Estimated by a model fitted to DFT

monoclinic ZnV$_2$O$_6$(10$\bar{1}$) with a bcc Li(110) overlayer by surrogate r²SCAN+rVV10 (remark: this method failed a lab check: work of separation) -> work of separation 2.81 J/m²
α2-Ti$_3$Al(10$\bar{1}$0) with a bcc W(111) overlayer by surrogate r²SCAN+rVV10 -> work of separation 5.08 J/m²
zircon-type YVO$_4$(110) with a tetragonal PtS(110) overlayer by surrogate r²SCAN+rVV10 -> work of separation 0.68 J/m²
P63/mmc Re(0001) on P4/mmm TiAl(101) by surrogate r²SCAN+rVV10 -> work of separation 5.29 J/m²
R-3m LaCuO2(01-12) on R-3m TlSbTe2(0001) by surrogate r²SCAN+rVV10 -> work of separation 0.34 J/m²
tetragonal Ni$_3$P(100) with a cubic NiMnSb(110) overlayer by surrogate r²SCAN+rVV10 -> work of separation 2.86 J/m²
I4/mcm TiSb2(112) on Fm-3m NiSi2(111) by surrogate r²SCAN+rVV10 -> work of separation 1.55 J/m²
Im-3m Ta(110) on P63/mmc Be(0001) by surrogate r²SCAN+rVV10 -> work of separation 4.3 J/m²
cubic MgAg(110) with a rutile IrO$_2$(100) overlayer by surrogate r²SCAN+rVV10 -> work of separation 3.76 J/m²
body-centered tetragonal In(001) with a ZrSi2-type HfGe$_2$(001) overlayer by surrogate r²SCAN+rVV10 -> work of separation 1.31 J/m²
cubic HoTl(100) with a cubic TmAu(100) overlayer by surrogate r²SCAN+rVV10 -> work of separation 2.8 J/m²
β-YSF(0001) with a cubic TmAu(110) overlayer by surrogate r²SCAN+rVV10 (remark: this method failed a lab check: work of separation) -> work of separation 1.26 J/m²
Ruddlesden-Popper Ca$_3$Ti$_2$O$_7$(110) with a fcc Pt(111) overlayer by surrogate r²SCAN+rVV10 (remark: this method failed a lab check: work of separation) -> work of separation 1.16 J/m²
hexagonal LiPd(10$\bar{1}$0) with a tetragonal Nb$_5$Si$_3$(100) overlayer by surrogate r²SCAN+rVV10 -> work of separation 3.31 J/m²
Fm-3m Al(111) on Pm-3m Ca3BiN(110) by surrogate r²SCAN+rVV10 (remark: this method failed a lab check: work of separation) -> work of separation 0.86 J/m²
fcc Cu(110) with a tetragonal Zr$_2$Si(101) overlayer by surrogate r²SCAN+rVV10 -> work of separation 3.27 J/m²